Estimates for ideal, clean interfaces

| compound | theory | work of separation [J/m²] |
|---|---|---|
| monoclinic MnPS3(001)/orthorhombic FeAs2(010) stack | estimated r2SCAN+rVV10 | 0.32 |